Calculated results with some random noise added

formula, symmetry, system, functional, remark, result
monoclinic ZrO2, -, nearest-neighbor pair of a H atom at an interstitial site and Sr replacing a Zr atom, approximate HSE06, -, location of ε(-1/-3) above the valence band edge 4.35 eV
polar orthorhombic HfO2, -, Ti in place of one Hf atom beside substitutional Al on the Hf sublattice, approximate HSE06, Al_Hf–Ti_Hf(-8) may not be converged; some electrons of Al_Hf–Ti_Hf(-8) may be the host's own, ε(-3/-8) referenced to the valence band edge 6.27 eV
4H-SiC, -, nearest-neighbor pair of a V_Si vacancy and a B atom occupying a Si site, approximate HSE06, B_Si–v_Si(0) can rearrange into a lower defect; B_Si–v_Si can rearrange into a lower defect, thermodynamic 0/-1 level above the valence band 0.38 eV
HfZrO4, Pc, "Al on Hf's site next to Ta on Hf's site, an ordered alloy", approximate HSE06, -, transition level above valence band (+1/0) 0.5 eV